These calculated values have been blurred a little, so none is exact.

Method: approximate r2SCAN+rVV10 with HSE06 band edges; property: electron barrier from the lower sheet into the upper; structure: a ZrSe3/Cu2WS4 van der Waals heterostructure; value: -0.7 eV.
For a SnS2/SnSe van der Waals heterostructure (remark: unreliable, as it has next to no gap), we find the approximate r2SCAN+rVV10 with HSE06 band edges electron barrier from the lower sheet into the upper to be about -1.29 eV.
The table lists the approximate r2SCAN+rVV10 with HSE06 band edges electron barrier from the lower sheet into the upper for a HfSSe/Mo0.75W0.25Se2 van der Waals heterostructure as -1.01 eV.
Property: electron barrier from the lower sheet into the upper; system: a MoTeS/ZrSe2 van der Waals heterostructure; approximate r2SCAN+rVV10 with HSE06 band edges value: 0.59 eV.
With exchange and correlation described by approximate r2SCAN+rVV10 with HSE06 band edges, the electron barrier from the lower sheet into the upper for BiOCl on SrFI is about -3.71 eV.
Estimated electron barrier from the lower sheet into the upper for a MoSSe/ZrS2 van der Waals heterostructure (approximate r2SCAN+rVV10 with HSE06 band edges): about 1.18 eV.
For the electron barrier from the lower sheet into the upper of a PdS2/PtSeTe van der Waals heterostructure, approximate r2SCAN+rVV10 with HSE06 band edges yields about -0.6 eV.
The electron barrier from the lower sheet into the upper that approximate r2SCAN+rVV10 with HSE06 band edges assigns to a CaI2/phosphorene van der Waals heterostructure is 1.24 eV.
Property: electron barrier from the lower sheet into the upper; system: a ZnPS3/WSe2 van der Waals heterostructure; approximate r2SCAN+rVV10 with HSE06 band edges value: about 0.0 eV.
